Approximate values: calculated results with some random noise added.

Applied to vacancy-mediated nickel diffusion on the ruthenium sublattice in Ru (P6$_{3}$/mmc, no. 194, hcp), approximate r2SCAN meta-GGA gives the E$_{f}$^vac as 3.0 eV.
Next is the Se-for-Si substitution in layer 2 of wide a-Ti$_{0.50}$(Si,Ge)0.50/Si$_{0.5}$Ge$_{0.5}$ interface sample 4 (site 1, NN: 2 Ge + 2 Si), where approximate r2SCAN (VASP, relaxed) puts the energy change on segregation from the bulk at about -1.33 eV.
This section concerns an Ag(111) contact to ML MoS$_{2}$, whose W$_{ad}$ (unrelaxed) in approximate r2SCAN+rVV10 is about 0.9 J m-2.
Evaluating the free energy change per solute atom on segregation from the bulk to grain boundaries for Fe-doped hcp-Co at 500 K with approximate r2SCAN meta-GGA gives -0.2 eV.
The value we adopt for the approximate HSE06 hybrid DFT binding energy E$_{b}$ for neutral defects (positive = bound) of the aluminum–aluminum complex ($\mathrm{Al_{Si}}$–$\mathrm{Al_{Si}}$) in zircon-type HfSiO$_{4}$ is about 0.66 eV.
With approximate r2SCAN+rVV10 with HSE06 band edges, the valence band offset ΔE$_{v}$ (positive if lower in ZnTe) for Fd-3m La2Hf2O7(110) on F-43m ZnTe(110) is about -2.19 eV.
Next is Si$_{0.5}$Ge$_{0.5}$ on (111) Si with Zn substitution for either Ge or Si at the interface (sheet concentration of 1.95×10¹⁴ atoms/cm²) (remark: the alloy is an ordered stand-in), where approximate r2SCAN meta-GGA puts the segregation energy E$_{seg}$ from the Si$_{0.5}$Ge$_{0.5}$ interior at -0.03 eV.
This section concerns bismuth occupying Ge or Si lattice sites at the interface of germanium on (001)-oriented silicon (sheet concentration of 1.69×10¹⁴ atoms/cm²), whose E(impurity at interface) − E(impurity in bulk Si) in approximate r2SCAN meta-GGA is about -0.01 eV.
The value we adopt for the approximate r2SCAN meta-GGA segregation energy E$_{seg}$ from the GaAs interior of O_As at the Al$_{0.5}$Ga$_{0.5}$As/GaAs(001) interface (sheet concentration of 0.78×10¹⁴ atoms/cm²) is about -1.01 eV.
Approximate HSE06 hybrid DFT segregation energy E$_{seg}$ from the Si$_{0.5}$Ge$_{0.5}$ interior for Pb in place of Ge or Si at the interface of Si0.5Ge0.5 on Si(001) (1.69×10¹⁴ per cm²) (remark: the alloy is an ordered stand-in): 0.0 eV.
What does approximate r2SCAN+rVV10 with HSE06 band edges give for the n-SBH of Im-3m Nb(111) on P-3m1 La2O2Se(0001) (remark: this method failed a lab check: a barrier's change between two metals on one substrate)? about 0.8 eV.
Here the ε(+1/0) − E$_{v}$ for Bi on Ge's site next to C on Ge's site in diamond-cubic Ge (Fd-3m) is given by approximate r2SCAN meta-GGA as about 0.09 eV.
Note on the fluorine–vacancy complex ($\mathrm{F_{O}}$–$\mathrm{v_{Sc}}$) in cubic Sc$_{2}$O$_{3}$ (Ia-3, no. 206) (remark: the host may rearrange around F_O–v_Sc(+2); the host may rearrange around F_O–v_Sc(+1)): E$_{c}$ − ε(+2/+1) with approximate HSE06 hybrid DFT is about 5.3 eV.
In this work, the binding energy E$_{b}$ for ($\mathrm{Nb_{W}}$–$\mathrm{v_{W}}$)′′′ formed from $\mathrm{Nb_{W}}$′ + $\mathrm{v_{W}}$′′ (positive = bound) for Nb on W's site next to a vacancy of W in 2H-WSe2 (P63/mmc) at the approximate HSE06 hybrid DFT level is about -0.6 eV.
